A machine-learned model estimated all of the following values to approximate the stated functional; they are not calculations or measurements. Some random noise has been added.

When an Ag interstitial defect neighboring As on the Se site (Agᵢ–As_{Se}) in 2H-tungsten diselenide (No. 194) is treated with ML-predicted hybrid DFT (HSE06), the binding energy (positive if they attract) (between neutral defects) is about 1.84 eV.
Here the complex binding energy (sum of the two neutral formation energies minus that of the neutral pair) for yttrium at a site normally held by Te and indium on the Te sublattice side by side in single-layer MoTe₂ is given by ML-predicted hybrid DFT (HSE06) as 0.93 eV.
Q: What is the ML-predicted hybrid DFT (HSE06) binding energy (positive if they attract) (between neutral defects) for Bi on O's site next to C on Sr's site in tetragonal SrTiO3 (I4/mcm)? A: about 5.8 eV.
In ML-predicted hybrid DFT (HSE06), the binding energy (neutral pair from neutral constituents, positive means attraction) associated with the Mo–H complex (Mo_Sr–H_O) in tetragonal STO is 2.1 eV.
With the ML-predicted hybrid DFT (HSE06) functional, the pairing energy (> 0 is attractive) for neutral defects for a vacancy of O next to As on Hf's site in HfZrO4 (Pc, an ordered alloy) works out to 1.76 eV.
In the ML-predicted hybrid DFT (HSE06) description of one sodium atom adsorbed on the sheet with the P_Mo substitutional defect as its nearest neighbour in single-layer MoTe₂, the pair dissociation energy (energy needed to split the neutral pair into isolated neutral defects) is 1.5 eV.
For the complex binding energy for neutral defects (energy released on pairing) for the F_{i}–H_{O} center in sinoite (Si2N2O), the ML-predicted hybrid DFT (HSE06) value is 2.74 eV.
The value we adopt for the ML-predicted hybrid DFT (HSE06) neutral complex binding energy of an added zinc atom on top of the layer paired with the gold-on-Te substitution at nearest-neighbour distance in single-layer MoTe₂ is 1.8 eV.
Note that the ML-predicted hybrid DFT (HSE06) binding energy Eb (neutral defects, positive = bound) for Na incorporated on the In sublattice next to Cu incorporated on the In sublattice (Na(In)–Cu(In)) in bixbyite In2O3 (Ia-3, #206) is 0.9 eV.
For an arsenic–boron defect pair (As_{P}–B_{i}) in GaP, the Eb for neutral pair from neutral constituents (isolated defects minus complex) expected from ML-predicted hybrid DFT (HSE06) is 0.2 eV.
We consider substitutional cadmium on the scandium site adjacent to fluorine at an interstitial site (Cd(Sc)–F(i)) in C-type Sc2O3, for which the ML-predicted hybrid DFT (HSE06) binding energy of the complex (energy released on pairing) for neutral defects is 0.50 eV.
ML-predicted hybrid DFT (HSE06) | a Zr_i-P_O pair in rock-salt magnesium oxide | Eb for neutral defects (energy released on pairing) | 6.9 eV
